Neural-network predictions for real and hypothetical materials

We ran ML-r2SCAN+U on Cs2CoSiS4 (space group Cmc2_1, no. 36) and found that its vibrational free energy (1000 K) is -406 meV/atom.
When BaCaTe2 (space group P4/mmm, no. 123) is calculated with ML-r2SCAN+rVV10, the vibrational free energy (1000 K) is -533 meV/atom.
When Zn2Ge2As3P (space group C2, no. 5) is calculated with ML-DFT (r2SCAN), the vibrational free energy (1000 K) is -367 meV/atom.
We ran ML-r2SCAN+U on Sr2CoF6 (space group P2_1/c, no. 14) and found that its vibrational free energy (1000 K) is -324 meV/atom.